Estimates, from a fitted model

# ML-estimated fundamental band gap [eV]; ML-estimated melting point T_m [K]; ML-estimated thermal conductivity [W/(m K)]; ML-estimated Debye temperature Θ_D [K]; ML-estimated energy of formation [eV/atom]
SiPH₆N₃F₆: 7.83, 440, 1.26, 354, -1.68
Na0.9Li2.1Sb: 1.55, 1100, 3.19, 323, -0.67
HfGe₀.₉₂Si₀.₀₈O₄: 5.89, 1900, 6.0, 538, -2.99
SnP₁.₉₄Sb₀.₀₆Se₃S₃: 1.84, 780, 1.19, 191, -0.29
CsY2Se4: 1.71, 1600, 1.29, 196, -1.95
CaBa₇S₈: 3.63, 2100, 2.41, 249, -2.40
Pt₀.₇₂Be₀.₂₈Se: 0.98, 1400, 6.3, 232, -0.48
cubic BaNi₃Ti₄O₁₂ (No. 204): 2.26, 1900, 2.84, 568, -2.71
La₃SiN₄Cl: 3.08, 2000, 2.73, 364, -1.84
Cd₀.₆Ca₀.₄O: 3.25, 1900, 4.47, 408, -2.12
Cs₀.₉₂Rb₀.₀₈Cl: 7.99, 890, 0.69, 167, -2.30
Rb₁.₂Na₁.₈GaS₃: 3.50, 1100, 1.01, 231, -1.31
Cd0.5Zn0.2S0.5Se0.8 (P63mc): 1.94, 990, 1.13, 225, -0.51
Ce₃Ag₀.₂₀₂₅Cu₀.₆₀₇₅SnS₇: 1.93, 1600, 1.00, 266, -1.77
Mn₀.₉₅Co₀.₀₅Se: 2.84, 1500, 3.14, 214, -0.79
Na₂Y₂Hf₃O₁₀: 5.46, 2400, 2.38, 474, -3.53